Approximate values from a learned model for known or invented materials:

ML-r2SCAN+rVV10 predicts that a two-layer ZrCl2 slab (remark: this method failed a lab check) has a work of separation of 0.251 J/m².